Rh1 S3 Y1 in Pnma, No. 62; ML-r2SCAN; static relative permittivity 21
Ga5 K4 O20 Sm3 Ti2 in P312, No. 149; ML-r2SCAN; static relative permittivity 12
MgWN2 in P63/mmc; ML-r2SCAN; static relative permittivity 15
Ba4Cu8CO7 in C2/c; ML-PBE0; static relative permittivity 12